In2O3 [R-3c], (01-12) surface by ML-r2SCAN+U => ionization potential (IP) 6.2 eV
Sc₂O₃ (001) [C2/m] by ML-r2SCAN+rVV10 => ionization potential (IP) 6.9 eV
FeAl₃La₂O₉ (100) [Pnma] by ML-r²SCAN => ionization potential (IP) 5.4 eV
AmO₂H₂Cl (100) [P2₁/m] by ML-r²SCAN => ionization potential (IP) 5.0 eV
CuSrSbSe₃ (010) [P2₁/m] by ML-r²SCAN => ionization potential (IP) 4.2 eV
YB3C3 [Pm-3n], (111) surface by ML-r²SCAN => ionization potential (IP) 4.1 eV
La₄Si₂O₇Se₃ (110) [I4₁/amd] by ML-r²SCAN => ionization potential (IP) 5.4 eV
CuTa₂O₆ (010) [Pmn2₁] by ML-r2SCAN+U => ionization potential (IP) 7.4 eV
La₂Te₃ (0001) [R3̄c] by ML-r²SCAN => ionization potential (IP) 6.3 eV
Ni4Sb2O9 [Pbam], (100) surface by ML-r²SCAN => ionization potential (IP) 5.8 eV
DyB3O6 [C2/c], (312) surface by ML-r2SCAN+rVV10 (remark: 4f levels left out) => ionization potential (IP) 6.9 eV
Nb₂ScLaO₈ (001) [P2₁/c] by ML-r²SCAN => ionization potential (IP) 7.2 eV
ordered Mg₀.₅Zn₀.₅Al₂O₄ (110) [F4̄3m] by ML-r²SCAN => ionization potential (IP) 6.3 eV
Zn₄SiP₈ (011) [P2₁2₁2₁] by ML-r2SCAN+rVV10 => ionization potential (IP) 5.1 eV
Ag4Hf3S8 [P213], (111) surface by ML-r²SCAN => ionization potential (IP) 5.9 eV
KAgIn2S4 [Imma], (110) surface by ML-r²SCAN => ionization potential (IP) 4.9 eV
Ti₄CeLaNa₂O₁₂ (130) [C2] by ML-r²SCAN => ionization potential (IP) 3.4 eV
Ba3LaCuAs4 [Pc], (010) surface by ML-r²SCAN => ionization potential (IP) 2.9 eV
ReZrCaSrO₆ (110) [P4/n] by ML-r²SCAN => ionization potential (IP) 3.4 eV
Gd₂O₂Te (011̄1) [P3̄m1] by ML-r2SCAN+rVV10 => ionization potential (IP) 4.2 eV
MnP₂O₇ (112̄0) [P6₃/m] by ML-r2SCAN+U => ionization potential (IP) 8.8 eV
HgNa₂Te₂ (010) [Ibam] by ML-r²SCAN => ionization potential (IP) 4.8 eV
PaRb₃Te₄ (221) [Cmmm] by ML-r2SCAN+rVV10 => ionization potential (IP) 4.0 eV
InLiSe₂ (321) [I4/mcm] by ML-r²SCAN => ionization potential (IP) 5.9 eV